Values estimated by a neural network for materials that may not exist:

[an ML model of the study of a defect (r2SCAN+rVV10, against HSE06's band edges, with one trapped carrier's self-interaction removed)] Ba4Pt2HfTiO12 in R3m, K on the Ba site (KBa) (remark: further charges may be stable): defect's formation energy in mid-gap, under the growth that favours it = -0.51 eV
[ML-r2SCAN] RhSn2 (100) surface in I4/mcm: work function = 4.37 eV
[ML-r2SCAN] AsCuPt4 in P63/mmc: estimated band gap = 0.00 eV
[ML-r2SCAN] amorphous Al47Li46La7 oxide (remark: a learned potential made the glass): estimated gap with tail states = 3.80 eV
[ML-HSE06 + spin-orbit coupling] InGaAs (In content 87.5%)/AlAs heterojunction, (001) orientation, at the in-plane lattice constant of InP (remark: this method failed a lab check): hole barrier from the first layer into the second = 0.50 eV
[ML-r2SCAN+rVV10] ZnF2 in P42/nmc: shear modulus = 31.1 GPa
[ML-r2SCAN] TlYSi2Se6 (10-2) surface in P21: surface energy = 0.20 J/m²
[ML-HSE06] Pb2As3O6Br in P21/m: estimated band gap = 4.24 eV